Estimates for ideal, clean interfaces

{"compound": "Pm-3m FeNi3(110) on Cmc21 MoP2(111)", "method": "estimated r2SCAN+rVV10", "interfacial work of separation [J/m²]": 3.85}
{"compound": "Cmcm HfGe2(010) on Pmc21 AlGaN2(100) [wurtzite (11-20)]", "method": "estimated r2SCAN+rVV10", "remark": "this method failed a lab check: work of separation", "interfacial work of separation [J/m²]": 2.86}
{"compound": "NbGa3(112) (I4/mmm) grown on LuMg(110) (Pm-3m)", "method": "estimated r2SCAN+rVV10", "interfacial work of separation [J/m²]": 2.65}
{"compound": "Ta(110) (Im-3m) grown on YIr2(110) (Fd-3m)", "method": "estimated r2SCAN+rVV10", "interfacial work of separation [J/m²]": 4.98}
{"compound": "TaAs2(20-1) (C2/m) grown on TbHg(100) (Pm-3m)", "method": "estimated r2SCAN+rVV10", "interfacial work of separation [J/m²]": 2.9}
{"compound": "P63/mmc BN(0001) on Pnnm PtO2(100)", "method": "estimated r2SCAN+rVV10", "interfacial work of separation [J/m²]": 0.54}
{"compound": "Nb3Te4(10-10) (P63/m) grown on YB12(100) (Fm-3m)", "method": "estimated r2SCAN+rVV10", "interfacial work of separation [J/m²]": 1.72}
{"compound": "P63/mmc Ru(0001) on I4/mmm TiAl3(001)", "method": "estimated r2SCAN+rVV10", "interfacial work of separation [J/m²]": 4.88}
{"compound": "Zr(0001)/B-terminated aluminium diboride-structured ScB2(0001) interface", "method": "estimated r2SCAN+rVV10", "remark": "this method has passed no lab check, and failed one on pairs that react", "interfacial work of separation [J/m²]": 7.86}
{"compound": "WN(0001) (P-6m2) grown on InTaO4(110) (P2/c)", "method": "estimated r2SCAN+rVV10", "remark": "this method failed a lab check: work of separation", "interfacial work of separation [J/m²]": 2.26}
{"compound": "P63/mmc RhTe(10-10) on Cmce BaB2Se6(001)", "method": "estimated r2SCAN+rVV10", "remark": "this method failed a lab check: work of separation", "interfacial work of separation [J/m²]": 0.29}
{"compound": "P4/mmm FePt(101) on Pnma BaCO3(001)", "method": "estimated r2SCAN+rVV10", "remark": "this method failed a lab check: work of separation", "interfacial work of separation [J/m²]": 0.37}